A fitted model's guesses for known or invented materials.

ML PdSe2/Ta2Se by ML-r2SCAN+rVV10 with HSE06 band edges (remark: this method failed a lab check) → n-type barrier height 0.60 eV
monolayer BiOBr on Bi(0001) by ML-r2SCAN+rVV10 with HSE06 band edges (remark: this method failed a lab check) → n-type barrier height -0.30 eV
monolayer SnSe2 on Os(0001) by ML-r2SCAN+rVV10 with HSE06 band edges (remark: this method failed a lab check) → n-type barrier height 0.32 eV
ML InSe/Ca2N by ML-r2SCAN+rVV10 with HSE06 band edges (remark: this method failed a lab check) → n-type barrier height 0.37 eV
ML GaTe/Ag(100) by ML-r2SCAN+rVV10 with HSE06 band edges (remark: this method failed a lab check) → n-type barrier height 0.45 eV
ML ZrS3/MoSi2(110) by ML-r2SCAN+rVV10 with HSE06 band edges (remark: this method failed a lab check) → n-type barrier height 0.10 eV
ML α-In2Se3 (octahedral In down)/Ru(10-11) by ML-r2SCAN+rVV10 with HSE06 band edges (remark: this method failed a lab check) → n-type barrier height -0.09 eV
ML BiOI/Tl(10-10) by ML-r2SCAN+rVV10 with HSE06 band edges (remark: this method failed a lab check) → n-type barrier height -0.54 eV
ML WSi2N4/Ag(100) by ML-r2SCAN+rVV10 with HSE06 band edges (remark: this method failed a lab check) → n-type barrier height 0.61 eV
ML WSi2N4/Pt(111) by ML-r2SCAN+rVV10 with HSE06 band edges (remark: this method failed a lab check) → n-type barrier height 1.98 eV
monolayer GeSe on TaC(100) by ML-r2SCAN+rVV10 with HSE06 band edges (remark: this method failed a lab check) → n-type barrier height 0.44 eV
ML GaS/TiSe2 by ML-r2SCAN+rVV10 with HSE06 band edges (remark: this method failed a lab check) → n-type barrier height 1.86 eV
ML InSe/Os(0001) by ML-r2SCAN+rVV10 with HSE06 band edges (remark: this method failed a lab check) → n-type barrier height 0.74 eV
ML MoTe2/Ga(010) by ML-r2SCAN+rVV10 with HSE06 band edges (remark: this method failed a lab check) → n-type barrier height 0.55 eV
ML BiOI/Au(100) by ML-r2SCAN+rVV10 with HSE06 band edges (remark: this method failed a lab check) → n-type barrier height -0.31 eV
monolayer BiOCl on Al(110) by ML-r2SCAN+rVV10 with HSE06 band edges (remark: this method failed a lab check) → n-type barrier height -0.41 eV